* C20H31N8O11V3Zn2 (space group P1): ML-r²SCAN+rVV10 splitting of the top two valence bands 0.120 eV
* PaRb3S6Sr2 (space group Cmcm): ML-r²SCAN+rVV10 splitting of the top two valence bands 0.007 eV
* CrMn2O6Pt (space group P21/c): ML-r²SCAN splitting of the top two valence bands 0.008 eV
* F2Ge15H14N2Pd (space group P-1): ML-r²SCAN+rVV10 splitting of the top two valence bands 0.079 eV
* Br5Cs2ITh (space group I4mm): ML-r²SCAN+rVV10 splitting of the top two valence bands 0.000 eV
* F9OP (space group R3): ML-r²SCAN+rVV10 splitting of the top two valence bands 0.002 eV
* AsCaMgPSr (space group Cmc21): ML-r²SCAN+rVV10 splitting of the top two valence bands 0.081 eV
* BaSe9Ta2Y2 (space group I4/mmm): ML-r²SCAN splitting of the top two valence bands 0.024 eV
* CsRbSiTe2S (space group P-42m): ML-r²SCAN+rVV10 splitting of the top two valence bands 0.021 eV
* Sr3TaN3Cl2 (space group P63cm): ML-r²SCAN splitting of the top two valence bands 0.006 eV
* LaO3Y (space group Ibca): ML-r²SCAN splitting of the top two valence bands 0.002 eV
* B3NbO10TbY (space group P-1): ML-r²SCAN splitting of the top two valence bands 0.076 eV
* C13H19FGeN2 (space group P-1): ML-r²SCAN+rVV10 splitting of the top two valence bands 0.213 eV
* O8Tc2ThZr (space group P212121): ML-r²SCAN splitting of the top two valence bands 0.002 eV
* NaKPtS2 (space group Imm2): ML-r²SCAN+rVV10 splitting of the top two valence bands 0.799 eV
* C17H10IN3O2 (space group P-1): ML-r²SCAN+rVV10 splitting of the top two valence bands 0.054 eV